Approximate values: calculated results with some random noise added.

If you need the Eb (neutral pair from neutral constituents, positive = bound) for the Ca-C pair (Ca_{Al}–C_{O}) in alpha-alumina, approximate HSE06 gives 2.35 eV.
Within approximate r²SCAN with HSE06 band edges, the n-SBH for the 4H-SiC(0001)–TaIr₃ interface (remark: this method failed its lab check) comes to 1.99 eV.
The predicted valence band offset ΔEv (positive if lower in the second layer) for Hg₀.₂₅Zn₀.₇₅S₀.₆₈₇₅Se₀.₁₈₇₅Te₀.₁₂₅/Ge, coherently strained to (110)-oriented Ge, using approximate HSE06+SOC, is about -1.17 eV.
Approximate HSE06 interface segregation energy with respect to a bulk-like site in In₀.₅Al₀.₅P for Ge replacing Al, Ga or In at the interface of In₀.₅Al₀.₅P grown on (001) In₀.₅Ga₀.₅P (1.55 x 10^14 cm^-2): about 0.01 eV.
